Neural-network predictions for materials that may not exist (not calculations).

magnesium titanium oxide Mg2TiO4 (Cmmm, no. 65), neutral vacant Ti site, titanium chemical potential at its upper limit | ML-r2SCAN meta-GGA | defect formation enthalpy ΔH_f 15.1 eV